Estimates for ideal, clean interfaces

1. cubic TiRu(110) on marcasite-type NiSb₂(010): surrogate r2SCAN+rVV10 work of separation W_sep 2.6 J/m²
2. cubic antiperovskite Sr₃BiN(110) on monoclinic ScTaO₄(110): surrogate r2SCAN+rVV10 work of separation W_sep 1.28 J/m²
3. orthorhombic PbBr₂(100) on orthorhombic InI(010): surrogate r2SCAN+rVV10 work of separation W_sep 0.2 J/m²
4. orthorhombic SiS₂(010) on cubic Cs₂TeBr₆(111): surrogate r2SCAN+rVV10 work of separation W_sep 0.16 J/m²